Within ML-r²SCAN+rVV10 with HSE06 band edges, monolayer WSSe (S side down) on AuAl2(111) (remark: this method failed a lab check) is found to have an electron barrier of 0.45 eV.

Within ML-r²SCAN+rVV10 with HSE06 band edges, ML ZrS3 in contact with Pt(110) (remark: this method failed a lab check) is found to have an electron barrier of 0.35 eV.

ML Sb2Te3 in contact with RhTe2 was studied in ML-r²SCAN+rVV10 with HSE06 band edges (remark: this method failed a lab check), where its electron barrier equals 0.24 eV.

Within ML-r²SCAN+rVV10 with HSE06 band edges, ML ZrNCl in contact with Sb(01-12) (remark: this method failed a lab check) is found to have an electron barrier of 0.19 eV.

ML Bi2Se3 in contact with Ta(110) was studied in ML-r²SCAN+rVV10 with HSE06 band edges (remark: this method failed a lab check), where its electron barrier equals -0.37 eV.

ML MoSe2 in contact with ZrC(100) was studied in ML-r²SCAN+rVV10 with HSE06 band edges (remark: this method failed a lab check), where its electron barrier equals 0.34 eV.

Within ML-r²SCAN+rVV10 with HSE06 band edges, ML MoTe2 in contact with NiSi2(111) (remark: this method failed a lab check) is found to have an electron barrier of 0.61 eV.

Within ML-r²SCAN+rVV10 with HSE06 band edges, ML SnSe2 in contact with 1T-TaS2 (remark: this method failed a lab check) is found to have an electron barrier of 0.29 eV.

ML SnS2 in contact with VN(100) was studied in ML-r²SCAN+rVV10 with HSE06 band edges (remark: this method failed a lab check), where its electron barrier equals 0.14 eV.

Within ML-r²SCAN+rVV10 with HSE06 band edges, ML WSSe (Se side down) in contact with Td-WTe2 (remark: this method failed a lab check) is found to have an electron barrier of 1.26 eV.

Within ML-r²SCAN+rVV10 with HSE06 band edges, ML antimonene in contact with NiSi2(111) (remark: this method failed a lab check) is found to have an electron barrier of 0.89 eV.

ML MoSSe (S side down) in contact with Mo(110) was studied in ML-r²SCAN+rVV10 with HSE06 band edges (remark: this method failed a lab check), where its electron barrier equals 0.65 eV.

monolayer α-In2Se3 (octahedral In down) on Os(10-10) was studied in ML-r²SCAN+rVV10 with HSE06 band edges (remark: this method failed a lab check), where its electron barrier equals 0.01 eV.

ML PbI2 in contact with Ru(10-10) was studied in ML-r²SCAN+rVV10 with HSE06 band edges (remark: this method failed a lab check), where its electron barrier equals 0.20 eV.

Within ML-r²SCAN+rVV10 with HSE06 band edges, ML MoS2 in contact with Ni(100) (remark: this method failed a lab check) is found to have an electron barrier of 0.82 eV.

ML MoS2 in contact with Pd(100) was studied in ML-r²SCAN+rVV10 with HSE06 band edges (remark: this method failed a lab check), where its electron barrier equals 0.94 eV.